Machine-learning estimates for materials that may not exist (not calculations):

Calculations on NbSn2 on Ge(001) with ML-r2SCAN with HSE06 band edges (remark: this method failed a lab check) yield an n-type barrier height of 0.64 eV. Calculations on C2/c Bi2Se3O10(100) on Pm-3m LaAlO3(110) with ML-r2SCAN+rVV10 with HSE06 band edges yield a valence band step from LaAlO$_3$ to Bi$_2$Se$_3$O$_{10}$ of -0.80 eV. With ML-r2SCAN with HSE06 band edges, we obtain for Hf2Pd on diamond(001) (remark: this method failed a lab check) an n-type barrier height of 3.93 eV. With ML-r2SCAN with HSE06 band edges, we obtain for a ZrRu contact on AlGaN$_2$(0001) (remark: this method failed a lab check) an n-type barrier height of 1.23 eV. Calculations on the (112) surface of Sc$_4$Zn (space group No. 139) with ML-r2SCAN yield a vacuum work function of 3.40 eV. With ML-HSE06 on a learned potential's paths, we obtain for migration of the oxygen vacancy in copper(II) molybdate (CuMoO$_4$) (space group No. 13) (ion charge: -2, path: the easiest) a barrier height for migration of 0.85 eV. With ML-r2SCAN, we obtain for a crystalline Ti$_3$Ir electrode on a-ZrO$_2$, with 4.5 O/nm² at the interface (remark: a learned potential made the glass; this method failed a lab check) a Φ$_m$,eff of 3.65 eV. With ML-HSE06, on the structure from r2SCAN+U+rVV10, we obtain for NbFe$_8$Ni$_{19}$Se$_{22}$O$_6$ (space group No. 1) an ε$_∞$ of 9.4. With ML-r2SCAN+U, we obtain for the (10-1) surface of Sr$_2$O$_2$(TeO$_3$) (space group No. 14) (from the bulk band edges) an ionization potential of 5.80 eV. Calculations on the junction between β-Al$_{0.75}$In$_{0.5}$Ga$_{0.75}$O$_3$ and β-AlGaO$_3$ (substrate: β-Ga$_2$O$_3$(010)) with an ML model of a dielectric-dependent hybrid with spin–orbit coupling (remark: this method failed a lab check) yield a valence band step from β-AlGaO$_3$ to β-Al$_{0.75}$In$_{0.5}$Ga$_{0.75}$O$_3$ of 0.05 eV. With ML-r2SCAN, we obtain for the (310) surface of Nd2NF3 (space group Pbcn) (from the bulk band edges) (remark: 4f levels left out) an ionization potential of 4.73 eV. Calculations on the (210) surface of Nb$_6$ReAu (space group No. 200) with ML-r2SCAN+rVV10 yield a vacuum work function of 4.22 eV.